Surrogate-model predictions for possibly hypothetical materials (not simulated directly)

| formula | symmetry | method | phonon contribution to the Helmholtz free energy (T = 1000 K) [meV/atom] |
|---|---|---|---|
| Tb2Fe(SeO4)2(TeO3)2 | P-1 | ML-r²SCAN+U | -241 |
| Sr2MnGe2O7 melilite | - | ML-r²SCAN+U | -263 |
| MgSeO3 | P2_1/c | ML-r²SCAN | -202 |
| ScPd5 | C2/m | ML-r²SCAN | -427 |